Surrogate-model predictions

We ran ML-DFT-HSE06 on Ge on C's site next to Zr on C's site in C in Fd-3m and found that its pair binding energy for (Ge(C)–Zr(C))[0] formed from Ge(C)[0] + Zr(C)[0] (energy released on pairing) is -2.17 eV.

We ran ML-predicted DFT-HSE06 on the Fe(Al)–Zr(Al) pair in α-Al2O3 in R-3c and found that its pair binding energy for (Fe(Al)–Zr(Al))[-3] formed from Fe(Al)[-2] + Zr(Al)[-1] (energy released on pairing) is 0.63 eV.